| Crystal | Space group | Method | Remark | Highest phonon wavenumber at q = 0 (without LO–TO splitting) [cm-1] |
|---|---|---|---|---|
| tetragonal AgIn<sub>2</sub>PTe<sub>2</sub> | I-4m2, no. 119 | ML-r²SCAN+rVV10 | without LO-TO splitting | 300 |
| monoclinic Sr<sub>7</sub>Sc<sub>6</sub>SiP<sub>2</sub>O<sub>23</sub> | C2/m, no. 12 | ML-r²SCAN | without LO-TO splitting | 1000 |
| monoclinic VCrSi<sub>4</sub> | P2, no. 3 | ML-r²SCAN | without LO-TO splitting | 474 |
| triclinic Sc<sub>3</sub>FeO<sub>6</sub> | P-1, no. 2 | ML-PBEsol+U | without LO-TO splitting | 678 |
| triclinic Cs<sub>2</sub>Ba<sub>2</sub>In<sub>2</sub>Se<sub>5</sub>O | P-1, no. 2 | ML-r²SCAN | without LO-TO splitting | 459 |
| LuScMoO6 | P-31c | ML-r²SCAN | without LO-TO splitting | 782 |
| trigonal Sr<sub>2</sub>Mg<sub>2</sub>Te<sub>3</sub>Pb<sub>2</sub>Se<sub>3</sub> | P-3m1, no. 164 | ML-r²SCAN+rVV10 | without LO-TO splitting | 278 |
| Ba2PtRuO6 | C2/m | ML-r²SCAN | without LO-TO splitting | 708 |